In place of calculations or measurements, all entries below give a machine-learned model's estimate of what the named method would yield. Some random noise has been added.

Q: What is the estimated DFT-HSE06 binding energy E$_{b}$ for neutral pair from neutral constituents (> 0 is attractive) for a $\mathrm{H_{S}}$-$\mathrm{Ag_{i}}$ pair in 2H-WS$_{2}$ (#194)? A: 1.97 eV.
Checked the estimated DFT-HSE06 binding energy (positive if they attract) (between neutral defects) for a defect pair of a hafnium-site vacancy and boron on the hafnium site (V_Hf–B_Hf) in monoclinic hafnium(IV) oxide and got -0.1 eV.
According to estimated DFT-HSE06, the pairing energy (positive means attraction) for neutral pair from neutral constituents for a pair made of an aluminum interstitial defect and a cadmium dopant on a zinc site in ZnSe equals 0.71 eV.
We consider the chromium adatom directly beside an adsorbed vanadium atom in monolayer MoS2 (remark: all defects neutral), for which the estimated DFT-HSE06 pairwise binding energy is 3.6 eV.
For the complex formed by a bromine substitutional and a manganese substitutional in diamond (C), we find the estimated DFT-HSE06 binding energy (positive if they attract) (between neutral defects) to be about 5.8 eV.
For a system consisting of a pair made of a substitutional strontium impurity at the indium site and interstitial nitrogen in zinc-blende indium phosphide, the estimated DFT-HSE06 E_bind (> 0 is attractive) for neutral pair from neutral constituents is 1.4 eV.
Checked the estimated DFT-HSE06 pairing energy (> 0 is attractive) for neutral defects for Te on O's site next to interstitial Au in alpha-quartz GeO2 (P3121) and got -0.48 eV.
The table lists the estimated DFT-HSE06 binding energy of the complex for neutral pair from neutral constituents (energy cost of separating the pair) for an interstitial Sc atom neighboring Fe at the Cu position (Sc_i–Fe_Cu) in cuprite (red copper oxide) as 0.83 eV.
The predicted E<sub>b</sub> for neutral defects (positive means attraction) for a gold–tungsten defect pair (Au<sub>i</sub>–W<sub>i</sub>) in cubic yttrium oxide, using estimated DFT-HSE06, is about 3.9 eV.
Estimated binding energy (positive if they attract) (between neutral defects) for a complex of an As monovacancy and a substitutional Pt impurity at the In site (VAs–PtIn) in CuAu-I ordered InGaAs2 (ordered alloy phase) (estimated DFT-HSE06): 0.68 eV.
What does estimated DFT-HSE06 give for the E_bind (positive if bound) for neutral defects of the N interstitial complexed with the Mn interstitial in magnesium oxide (MgO) (Fm-3m, #225)? 6.6 eV.
Note that the estimated DFT-HSE06 complex binding energy for neutral pair from neutral constituents (energy cost of separating the pair) for a H-for-N substitution adjacent to a vanadium-for-Ga substitution in wurtzite gallium nitride (P6₃mc) is 1.7 eV.
